Compound, Space group, System, Functional, Result
(010) Pt2SnVSe6 surface, #31, -, ML-RPBE, H adsorption energy (RPBE) 0.10 eV
ZrGa2, Pnma, (001) surface, ML-RPBE, C adsorption energy (RPBE) 2.19 eV